Task: estimate the ML-DFT-r2SCAN result for the Y₅Pd₄In(1 1 1) surface (P4/mmm).
Answer: surface energy per unit area 1.1 J/m²

Task: estimate the ML-DFT-r2SCAN result for the TiHf₂O₆(1 1 0) surface (C2/m).
Answer: surface energy per unit area 1.0 J/m²

Task: estimate the ML-DFT-PBEsol result for the (331) surface of NiAlGe (F-43m).
Answer: surface energy per unit area 1.6 J/m²

Task: estimate the ML-DFT-r2SCAN result for the Sc₆Si(1 0 0) surface (P2₁).
Answer: surface energy per unit area 1.3 J/m²

Q: What does ML-DFT-r2SCAN give for the ZrPdZn(202̄1) surface (P6̄2m)?
A: The surface energy per unit area is 1.7 J/m².

Task: estimate the ML-DFT-r2SCAN result for the (001) surface of PbSc4S7 (C2/m).
Answer: surface energy per unit area 0.4 J/m²

Q: What does ML-r2SCAN+rVV10 give for the (10-17) surface of LaThAs2 (R-3m)?
A: The surface energy per unit area is 1.3 J/m².

Q: What does ML-DFT-r2SCAN give for the WAl₃(202̄3) surface (P6₃/mmc)?
A: The surface energy per unit area is 1.8 J/m².

Task: estimate the ML-DFT-r2SCAN result for the Mg₂Ge₂SbN₃(4 0 1̄) surface (C2).
Answer: surface energy per unit area 1.1 J/m²

Task: estimate the ML-r2SCAN+rVV10 result for the (101) surface of NaZnP (P4/nmm).
Answer: surface energy per unit area 0.6 J/m²

Task: estimate the ML-DFT-r2SCAN result for the Fe₆ZnInN₂(1 1 0) surface (P4/mmm).
Answer: surface energy per unit area 1.6 J/m²

Task: estimate the ML-DFT-r2SCAN result for the LaCu₄Pt(112̄3) surface (P6₃mc).
Answer: surface energy per unit area 1.4 J/m²

Q: What does ML-r2SCAN+rVV10 give for the NpI₂Br(0 1 1) surface (Fmmm)?
A: The surface energy per unit area is 0.2 J/m².

Q: What does ML-DFT-r2SCAN give for the Li₃Y₃W₂O₁₂(1 0 0) surface (Ia3̄d)?
A: The surface energy per unit area is 1.4 J/m².

Q: What does ML-DFT-r2SCAN give for the Na₄CaOF₄(1 1 2) surface (I4/mmm)?
A: The surface energy per unit area is 0.6 J/m².

Q: What does ML-DFT-r2SCAN give for the Ni₂Nb₃Sb(0 1 0) surface (P2₁)?
A: The surface energy per unit area is 1.9 J/m².

Q: What does ML-r2SCAN+rVV10 give for the La₄In₂Se₉(011̄2) surface (P3̄c1)?
A: The surface energy per unit area is 0.6 J/m².

Q: What does ML-r2SCAN+rVV10 give for the NbGeTe(0 1 0) surface (Pmn2₁)?
A: The surface energy per unit area is 0.3 J/m².

Q: What does ML-DFT-r2SCAN give for the LaTiSiO₅(1 1 1̄) surface (C2/c)?
A: The surface energy per unit area is 1.1 J/m².

Q: What does ML-DFT-r2SCAN give for the BeAl₄S₇(1 0 0) surface (C2/m)?
A: The surface energy per unit area is 0.3 J/m².

Q: What does ML-DFT-r2SCAN give for the (10-10) surface of MgZn5 (P6/mmm)?
A: The surface energy per unit area is 0.8 J/m².

Task: estimate the ML-DFT-r2SCAN result for the (10-10) surface of V4Zn23 (P63/mmc).
Answer: surface energy per unit area 1.2 J/m²

Task: estimate the ML-DFT-r2SCAN result for the (102) surface of Zr4BSi4 (P21/c).
Answer: surface energy per unit area 1.8 J/m²

Task: estimate the ML-DFT-r2SCAN result for the FeCo₂Al₃Pt₃(0 0 1) surface (Pmmm).
Answer: surface energy per unit area 1.8 J/m²